ML estimates for materials that may not exist.

At the ML-r²SCAN+rVV10 level, rubidium lanthanum scandium oxide (Rb2LaScO4) (Pbcn) shows an elastic shear modulus of 35.8 GPa.